All values below are estimates from a machine-learned model of what the named method would give, not calculations or measurements. Some random noise has been added.

The ML-HSE06 pair binding energy (energy of the isolated neutral defects minus that of the neutral pair) for the nearest-neighbour configuration of the Se_S substitutional defect and N on the S sublattice in bulk 2H-WS2 is about 0.5 eV.
ML-HSE06 binding energy (energy released when two neutral defects form a neutral pair) for the In-on-Hf substitution adjacent to C substituting for O in HfO2 (Pca21): about 1.2 eV.
Applied to the nearest-neighbour pair of Hf occupying one W site and one Zn atom adsorbed on the sheet in monolayer WS2 (remark: all defects neutral), ML-HSE06 gives the pairwise binding energy as about 1.91 eV.
For the nearest-neighbour configuration of the W_Y substitutional defect and C at a site normally held by O in Y2O3, the pairing energy (isolated neutral defects minus neutral pair, positive if bound) at the ML-HSE06 level of theory is 3.6 eV.
Question: For a pair of adjacent defects in cubic BN comprising Mo at a site normally held by B and one Sc atom in an interstitial position, what is the neutral-state binding energy in ML-HSE06? Answer: 1.7 eV.
If you need the defect-pair binding energy for an interstitial Hf atom with an interstitial C atom as its nearest neighbour in AlAs (remark: all defects neutral), ML-HSE06 gives 3.54 eV.
